Estimates, from a fitted model

Columns: ML-estimated band-gap energy [electron volts]; ML-estimated bulk modulus [GPa]; ML-estimated volume per atom [Å³]; ML-estimated highest zone-centre phonon frequency [cm⁻¹]; ML-estimated enthalpy of formation [eV/atom]
Cu2Zn0.19Cd0.81SnS4 is 1.38 67 21.0 353 -0.54
K2SnS3 is 2.84 18.7 29.4 378 -1.1
InGaW0.1Te0.9O6 is 3.68 186 11.32 808 -1.7
Li3In0.96Ga0.04P2 is 1.91 45.0 17.69 402 -0.70
N2H8TeF6 is 4.61 14.8 10.14 2650 -1.0
Co0.08Ga2Ru0.92 is 0.44 170 14.19 290 -0.39
Ir0.6365Rh0.0335S2 is 1.59 123 16.56 481 -0.47
LiBiSe2 is 0.21 40.4 24.1 218 -0.73